Surrogate-model predictions

crystal, system, theory, result
monoclinic HfO2, Li-F pair (Li_i–F_i), surrogate HSE06, binding energy Eb for neutral pair from neutral constituents (> 0 is attractive) 4.83 eV
zinc-blende SiC, Te-Na pair (TeSi–NaSi), ML-HSE06, binding energy Eb for Fermi energy at the valence band edge (> 0 is attractive) 0.23 eV